# Properties predicted by machine learning for real and hypothetical materials (not first-principles results)

Lu(H<sub>2</sub>PO<sub>2</sub>)<sub>3</sub> in P3<sub>1</sub>21, trigonal was studied in ML-DFT-r2SCAN (remark: without LO-TO splitting), where its highest zone-center phonon frequency equals 2539 cm-1.

Cs<sub>4</sub>Na<sub>4</sub>TiC<sub>12</sub>N<sub>20</sub> in P4/m, tetragonal was studied in ML-DFT-r2SCAN (remark: without LO-TO splitting), where its highest zone-center phonon frequency equals 2360 cm-1.

Sr<sub>2</sub>Pd<sub>2</sub>In in C2/c, monoclinic was studied in ML-DFT-r2SCAN (remark: without LO-TO splitting), where its highest zone-center phonon frequency equals 165 cm-1.

Na<sub>2</sub>MnSnO<sub>4</sub> in Pc, monoclinic was studied in ML-DFT-r2SCAN (remark: without LO-TO splitting), where its highest zone-center phonon frequency equals 648 cm-1.

C<sub>10</sub>H<sub>12</sub>CdF<sub>4</sub>O<sub>4</sub> in P-1, triclinic was studied in ML-r²SCAN+rVV10 (remark: without LO-TO splitting), where its highest zone-center phonon frequency equals 3197 cm-1.

Y<sub>2</sub>ZnF<sub>8</sub> in C2/m, monoclinic was studied in ML-r²SCAN+U (remark: without LO-TO splitting), where its highest zone-center phonon frequency equals 534 cm-1.

Within ML-r²SCAN+U, Cu<sub>8</sub>Ga<sub>2</sub>O<sub>5</sub>(AsO<sub>4</sub>)<sub>4</sub> in C2, monoclinic (remark: without LO-TO splitting) is found to have a highest zone-center phonon frequency of 880 cm-1.

Ni<sub>4</sub>Pd<sub>2</sub>Pb<sub>9</sub> in P1, triclinic was studied in ML-DFT-r2SCAN (remark: without LO-TO splitting), where its highest zone-center phonon frequency equals 202 cm-1.

BiNbO<sub>4</sub> (bismuth niobate) in I-42m, tetragonal was studied in ML-DFT-r2SCAN (remark: without LO-TO splitting), where its highest zone-center phonon frequency equals 833 cm-1.

SnTc<sub>2</sub>MoO<sub>6</sub> in R3, rhombohedral was studied in ML-r²SCAN+U (remark: without LO-TO splitting), where its highest zone-center phonon frequency equals 681 cm-1.

Ag<sub>2</sub>SO<sub>4</sub> (silver(I) sulfate) in C2/m, monoclinic was studied in ML-DFT-r2SCAN (remark: without LO-TO splitting), where its highest zone-center phonon frequency equals 1127 cm-1.

CsInI2Br2 in Pc was studied in ML-r²SCAN+rVV10 (remark: without LO-TO splitting), where its highest zone-center phonon frequency equals 220 cm-1.

Within ML-r²SCAN+rVV10, In<sub>6</sub>Si<sub>2</sub>Te<sub>11</sub> in C2/c, monoclinic (remark: without LO-TO splitting) is found to have a highest zone-center phonon frequency of 383 cm-1.

Co<sub>3</sub>Bi<sub>4</sub>O<sub>6</sub>F<sub>6</sub> in R3, rhombohedral was studied in ML-r²SCAN+U (remark: without LO-TO splitting), where its highest zone-center phonon frequency equals 624 cm-1.

BiAu<sub>2</sub>F<sub>9</sub> in P2<sub>1</sub>, monoclinic was studied in ML-r²SCAN+U (remark: without LO-TO splitting), where its highest zone-center phonon frequency equals 625 cm-1.

BaBr<sub>2</sub>·H<sub>2</sub>O in Pnma, orthorhombic was studied in ML-DFT-r2SCAN (remark: without LO-TO splitting), where its highest zone-center phonon frequency equals 3740 cm-1.